Surrogate-model predictions

Calculations on the Cu interstitial directly beside a single Zn atom replacing C in diamond (C) with surrogate HSE06 (remark: shallow levels aren't counted) yield a transition level above valence band (+1/0) of 0.9 eV.
Calculations on the 1NN complex of Ti substituting for In with the Cu interstitial in bixbyite In2O3 (Ia-3) with estimated HSE06 (remark: shallow levels aren't counted) yield an energy of the +3/+2 transition above the valence band top of 1.08 eV.
Calculations on the Ni_i defect in the first coordination shell of one Y atom in an interstitial position in cubic Y2O3 with ML-predicted HSE06 (remark: shallow levels aren't counted) yield a ε(+3/+2) referenced to the valence band edge of 4.15 eV.
Calculations on a complex of one Be atom in an interstitial position and substitutional O on the N site at nearest-neighbour separation in hexagonal GaN with ML-predicted HSE06 (remark: shallow levels aren't counted) yield a transition level above valence band (+3/+1) of 2.56 eV.